ML estimates for possibly hypothetical materials

| formula | space group | case | theory | result |
|---|---|---|---|---|
| Be₂OS | I4̄2d | at 300 K | ML-DFT (r2SCAN) | isotopically pure lattice thermal conductivity 78 W/(m K) |
| Be₅O₂N₂ | I4̄2d | temperature: 300 | ML-DFT (r2SCAN) | mean lattice thermal conductivity with one isotope of each element at 300 K by the Boltzmann equation in r2SCAN 64 W/(m K) |
| Tl2SrSn4Si4O20 | P-31m | temperature: 300 | ML-r²SCAN+rVV10 | mean lattice thermal conductivity with one isotope of each element at 300 K by the Boltzmann equation in r2SCAN 4.2 W/(m K) |
| InGaS3 | Pnma | at 300 K | ML-r²SCAN+rVV10 | isotopically pure lattice thermal conductivity 4.5 W/(m K) |
| Sr₃ZnTe₄ | P4̄3m | - | ML-r²SCAN+rVV10 | mean lattice thermal conductivity with one isotope of each element at 300 K by the Boltzmann equation in r2SCAN 1.09 W/(m K) |
| Rb₂NaZnPb₃Cl₁₁ | P1̄ | at 300 K | ML-r²SCAN+rVV10 | isotopically pure lattice thermal conductivity 0.44 W/(m K) |
| GeSb₄Te₇ | P3̄m1 | at 300 K | ML-DFT (r2SCAN) | isotopically pure lattice thermal conductivity 1.17 W/(m K) |
| Ba₇Bi₄P₂ | P3₂ | at 300 K | ML-r²SCAN+rVV10 | isotopically pure lattice thermal conductivity 0.67 W/(m K) |
| HHoCo₂O₄ | P4₂/mmc | temperature: 300 | ML-DFT (r2SCAN) | mean lattice thermal conductivity with one isotope of each element at 300 K by the Boltzmann equation in r2SCAN 9.1 W/(m K) |
| ScBiO₃ | R3̄ | at 300 K | ML-DFT (r2SCAN) | isotopically pure lattice thermal conductivity 5.0 W/(m K) |
| La2GeO4Se | Pbcm | temperature: 300 | ML-DFT (r2SCAN) | mean lattice thermal conductivity with one isotope of each element at 300 K by the Boltzmann equation in r2SCAN 2.16 W/(m K) |
| KCaMn₂(HPO₄)₂(PO₄) | C2/c | at 300 K | ML-r²SCAN+U | isotopically pure lattice thermal conductivity 1.95 W/(m K) |